Estimates, from a fitted model

Each compound, then its ML-estimated fusion temperature [K]
GdBiO3 = 1687
F₂ = 78.0
HoMg₂ = 1160
EuCdSnSe4 = 1160
Fd-3m Mg2AlFe3 = 1294
NaAl = 771
Fd-3m Ga3Te4 = 1008
Hf₅S₈ = 2032
Li₂ZnSiS₄ = 1265
Cr5P3 = 1684
FeCo₁₂ = 1638
Fe3Rb2Te4 = 1138
LuBr3 = 1227
KZn4 = 743
Mn₃Co₃Ge₂ = 1491
cubic ZrI₄ (Pa3̄) = 690